Estimated by a model fitted to DFT

{"formula": "HfH2 (101) [I4/mmm] on a Pt5Se4 (001) [P2_1/c] substrate", "xc": "ML-estimated r²SCAN+rVV10", "work of separation W_sep [J m⁻²]": 1.76}
{"formula": "Pt (111) [Fm-3m] on a CsPbCl3 (100) [Pm-3m] substrate", "xc": "ML-estimated r²SCAN+rVV10", "remark": "this method failed a lab check: work of separation", "work of separation W_sep [J m⁻²]": 0.86}
{"formula": "Nb2B3 (010) [Cmcm] on a ZrAl3 (001) [I4/mmm] substrate", "xc": "ML-estimated r²SCAN+rVV10", "work of separation W_sep [J m⁻²]": 3.58}
{"formula": "C2/m Sr2Ru3O10(100) on Fm-3m Rh(100)", "xc": "ML-estimated r²SCAN+rVV10", "work of separation W_sep [J m⁻²]": 1.92}
{"formula": "W (100) [Im-3m] on a ThSe (100) [Fm-3m] substrate", "xc": "ML-estimated r²SCAN+rVV10", "work of separation W_sep [J m⁻²]": 2.48}
{"formula": "Cu (100) [Fm-3m] on a CuAlS2 (110) [I-42d] substrate", "xc": "ML-estimated r²SCAN+rVV10", "remark": "this method failed a lab check: work of separation", "work of separation W_sep [J m⁻²]": 1.31}
{"formula": "InF3 (01-12) [R-3c] on a CoF2 (100) [P4_2/mnm] substrate", "xc": "ML-estimated r²SCAN+rVV10", "work of separation W_sep [J m⁻²]": 0.83}
{"formula": "Imm2 Cu2GeTe3(010) on Pm-3m LaPd3(100)", "xc": "ML-estimated r²SCAN+rVV10", "work of separation W_sep [J m⁻²]": 1.93}
{"formula": "Pd4S (001) [P-42_1c] on a TmAu (100) [Pm-3m] substrate", "xc": "ML-estimated r²SCAN+rVV10", "work of separation W_sep [J m⁻²]": 4.36}
{"formula": "Fm-3m NdTe(100) on P63/m LaBr3(11-20)", "xc": "ML-estimated r²SCAN+rVV10", "remark": "this method failed a lab check: work of separation", "work of separation W_sep [J m⁻²]": 0.5}
{"formula": "RbAgO (110) [I4/mmm] on a SnF4 (001) [I4/mmm] substrate", "xc": "ML-estimated r²SCAN+rVV10", "work of separation W_sep [J m⁻²]": 0.46}
{"formula": "HoMg (110) [Pm-3m] on a TiRe (111) [Pm-3m] substrate", "xc": "ML-estimated r²SCAN+rVV10", "work of separation W_sep [J m⁻²]": 3.44}